crystal	space group	functional	surface energy γ [J/m2]
(210) Zr4CoSi surface	P4/mcc, No. 124	ML-r²SCAN	1.94
(201) Ag16In15SbSe16S16 surface	C2, No. 5	ML-r²SCAN	0.36
(310) Co3Cr3Sn5 surface	P-43m, No. 215	ML-r2SCAN+rVV10	1.29
(111) La3Y2Sc surface	Cmmm, No. 65	ML-r²SCAN	0.89